{"compound": "amorphous (In2O3)0.358(SnO2)0.54(Ga2O3)0.102", "method": "ML-r²SCAN+rVV10", "remark": "a learned potential made the glass", "formation energy [eV/atom]": -1.80}
{"compound": "Si0.8P0.11Ba0.09O1.965 glass", "method": "ML-r²SCAN+rVV10", "remark": "a learned potential made the glass", "formation energy [eV/atom]": -2.94}
{"compound": "amorphous In39Ga32Hf29 oxide", "method": "ML-r²SCAN+rVV10", "remark": "a learned potential made the glass", "formation energy [eV/atom]": -2.45}
{"compound": "Bi0.57La0.24Al0.19O1.5 glass", "method": "ML-r²SCAN+rVV10", "remark": "a learned potential made the glass", "formation energy [eV/atom]": -2.24}
{"compound": "P0.86Sc0.14OxNy glass (N/(N+O) = 0.5)", "method": "ML-r²SCAN+rVV10", "remark": "a learned potential made the glass", "formation energy [eV/atom]": -1.72}
{"compound": "amorphous Ta43Zr36Hf21 oxide", "method": "ML-r²SCAN+rVV10", "remark": "a learned potential made the glass", "formation energy [eV/atom]": -3.38}
{"compound": "In0.34Si0.3Sn0.2Ga0.16O1.75 glass", "method": "ML-r²SCAN+rVV10", "remark": "a learned potential made the glass", "formation energy [eV/atom]": -2.17}
{"compound": "non-crystalline B34Fe21Ga7Ti38", "method": "ML-r2SCAN", "remark": "a learned potential made the glass", "formation energy [eV/atom]": -0.32}
{"compound": "amorphous Ni92Zr8 oxide", "method": "ML-r²SCAN+rVV10", "remark": "a learned potential made the glass", "formation energy [eV/atom]": -1.64}
{"compound": "As24In10Se66 glass", "method": "ML-r²SCAN+rVV10", "remark": "a learned potential made the glass", "formation energy [eV/atom]": -0.12}
{"compound": "Hf0.93Y0.07O1.965 glass", "method": "ML-r²SCAN+rVV10", "remark": "a learned potential made the glass", "formation energy [eV/atom]": -3.75}
{"compound": "P0.88Li0.12O2.26 glass", "method": "ML-r²SCAN+rVV10", "remark": "a learned potential made the glass", "formation energy [eV/atom]": -2.27}
{"compound": "amorphous Hf64Ba36 oxide", "method": "ML-r²SCAN+rVV10", "remark": "a learned potential made the glass", "formation energy [eV/atom]": -3.59}
{"compound": "amorphous Si90Ge6Al4 oxide", "method": "ML-r²SCAN+rVV10", "remark": "a learned potential made the glass", "formation energy [eV/atom]": -2.90}
{"compound": "amorphous As30Ge3Se53S14", "method": "ML-r²SCAN+rVV10", "remark": "a learned potential made the glass", "formation energy [eV/atom]": -0.03}
{"compound": "Si0.71Y0.18B0.11O1.855 glass", "method": "ML-r²SCAN+rVV10", "remark": "a learned potential made the glass", "formation energy [eV/atom]": -3.07}
{"compound": "Ge34S47Te19 glass", "method": "ML-r²SCAN+rVV10", "remark": "a learned potential made the glass", "formation energy [eV/atom]": -0.17}
{"compound": "Zr0.64Al0.36OxNy glass (N/(N+O) = 0.23)", "method": "ML-r²SCAN+rVV10", "remark": "a learned potential made the glass", "formation energy [eV/atom]": -3.01}
{"compound": "amorphous Fe73B12Mo8C7", "method": "ML-r2SCAN", "remark": "a learned potential made the glass", "formation energy [eV/atom]": 0.15}
{"compound": "Mg0.54Si0.37Ba0.09OxNy glass (N/(N+O) = 0.46)", "method": "ML-r²SCAN+rVV10", "remark": "a learned potential made the glass", "formation energy [eV/atom]": -2.11}
{"compound": "B0.71Si0.23Zr0.06OxNy glass (N/(N+O) = 0.46)", "method": "ML-r²SCAN+rVV10", "remark": "a learned potential made the glass", "formation energy [eV/atom]": -1.83}
{"compound": "amorphous Mg60Nb40 oxide", "method": "ML-r²SCAN+rVV10", "remark": "a learned potential made the glass", "formation energy [eV/atom]": -2.93}
{"compound": "Si0.32Zn0.31Sn0.23In0.14O1.62 glass", "method": "ML-r²SCAN+rVV10", "remark": "a learned potential made the glass", "formation energy [eV/atom]": -2.13}
{"compound": "amorphous Ni73Y20Si7 oxide", "method": "ML-r²SCAN+rVV10", "remark": "a learned potential made the glass", "formation energy [eV/atom]": -2.22}